1. Ti₂HKN₈ [Pc, no. 7]: ML-r2SCAN+SOC Eg (r2SCAN+SOC) 1.53 eV
2. Co₃Nb₂S₈ (cobalt niobium sulfide) [Pbam, no. 55]: ML-r²SCAN formation energy with SOC -0.79 eV/atom
3. CuZnAuS2 [R3m]: ML-r²SCAN minimum lattice thermal conductivity 0.552 W/(m·K)
4. Mg2Ir3Ge2 [R-3m]: ML-r²SCAN volume 16.1 Å3/atom
5. P4/nmm PbClF(001) on Pm-3m LaAlO3(110): ML-r2SCAN+rVV10 with HSE06 band edges conduction-band edge of PbClF above that of LaAlO₃ -1.09 eV
6. Nd₃V₂Cu₃Bi₄At₄ [I4̄3d, no. 220], temperature: 300 K: ML-r2SCAN+rVV10 percentage share of four-phonon interactions in the scattering of heat-conducting phonons 9.0
7. Sc₃Ca₄Y₄ intermetallic [Immm, no. 71]: ML-r²SCAN reflectivity for light of wavelength 450 nm 51.0 %
8. NaBiSe₂ (sodium bismuth selenide) [C2/c, no. 15], temperature: 300 K: ML-r2SCAN+rVV10 thermal-conductivity-weighted median phonon lifetime 7.3 ps
9. Pm-3m YMg(110) on F-43m BAs(110), fit 2: ML-r2SCAN+rVV10 interfacial dipole shift -1.18 eV
10. Sc₂Ru₅AlB₂ (scandium ruthenium aluminum boride) [P4/mbm, no. 127]: ML-r²SCAN stiffness coefficient c66 112.6 GPa
11. La₄YIn₃As₂₄ (lanthanum yttrium indium arsenide) [Imm2, no. 44]: ML-r²SCAN cohesive energy Ec 3.60 eV/atom
12. W₃Ni₄Pt₂ intermetallic [C2/m, no. 12]: ML-r²SCAN reflectivity for light of wavelength 450 nm 60.6 %
13. Tc4Os4CN [Pm]: ML-r²SCAN absolute DOS spin polarization at EF 1.8 %
14. ZrAgGa [P-6m2]: ML-r²SCAN A^U 0.201
15. Ca₃Tl₂TeRuO₁₁ [P3̄1c, no. 163]: ML-r2SCAN shifted to the HSE06 gap predicted onset energy in excess of the band gap Eg 0.117 eV
16. Hf₄Ti₅ZnW₂ intermetallic [Cm, no. 8]: ML-r²SCAN bulk/shear modulus ratio 2.66